{"formula": "Ge(001) covered by WNi4", "xc": "ML-r²SCAN with HSE06 band edges", "remark": "this method failed a lab check", "electron Schottky barrier [eV]": 0.60}
{"formula": "TiCr2 on GaN(10-10)", "xc": "ML-r²SCAN with HSE06 band edges", "remark": "this method failed a lab check", "electron Schottky barrier [eV]": 0.69}
{"formula": "F-terminated diamond(110) covered by YNi", "xc": "ML-r²SCAN with HSE06 band edges", "remark": "this method failed a lab check", "electron Schottky barrier [eV]": 0.80}
{"formula": "CdTe(110) covered by ZrNi3", "xc": "ML-r²SCAN with HSE06 band edges", "remark": "this method failed a lab check", "electron Schottky barrier [eV]": -0.04}
{"formula": "Ge(001) covered by NiZn", "xc": "ML-r²SCAN with HSE06 band edges", "remark": "this method failed a lab check", "electron Schottky barrier [eV]": 0.53}
{"formula": "ZnTe(110) covered by Ta5B6", "xc": "ML-r²SCAN with HSE06 band edges", "remark": "this method failed a lab check", "electron Schottky barrier [eV]": 0.94}
{"formula": "PdSi on AlGaN2(0001)", "xc": "ML-r²SCAN with HSE06 band edges", "remark": "this method failed a lab check", "electron Schottky barrier [eV]": 1.69}
{"formula": "ZnO(000-1) covered by ErH2", "xc": "ML-r²SCAN with HSE06 band edges", "remark": "this method failed a lab check; 4f levels left out", "electron Schottky barrier [eV]": -0.01}
{"formula": "6H-SiC(000-1) covered by YPd3", "xc": "ML-r²SCAN with HSE06 band edges", "remark": "this method failed a lab check", "electron Schottky barrier [eV]": 1.23}
{"formula": "H-terminated diamond(110) covered by Rh2Sb", "xc": "ML-r²SCAN with HSE06 band edges", "remark": "this method failed a lab check", "electron Schottky barrier [eV]": 4.91}
{"formula": "GaN(0001) covered by MoRh3", "xc": "ML-r²SCAN with HSE06 band edges", "remark": "this method failed a lab check", "electron Schottky barrier [eV]": 1.69}
{"formula": "diamond(001) covered by YIn", "xc": "ML-r²SCAN with HSE06 band edges", "remark": "this method failed a lab check", "electron Schottky barrier [eV]": 4.45}
{"formula": "NbPd3 on Ge(001)", "xc": "ML-r²SCAN with HSE06 band edges", "remark": "this method failed a lab check", "electron Schottky barrier [eV]": 0.57}
{"formula": "4H-SiC(000-1) covered by Zr2Co", "xc": "ML-r²SCAN with HSE06 band edges", "remark": "this method failed a lab check", "electron Schottky barrier [eV]": 1.60}
{"formula": "Ir2Si on AlGaN2(000-1)", "xc": "ML-r²SCAN with HSE06 band edges", "remark": "this method failed a lab check", "electron Schottky barrier [eV]": 1.49}
{"formula": "GaSb(001) covered by LuSi", "xc": "ML-r²SCAN with HSE06 band edges", "remark": "this method failed a lab check", "electron Schottky barrier [eV]": 0.23}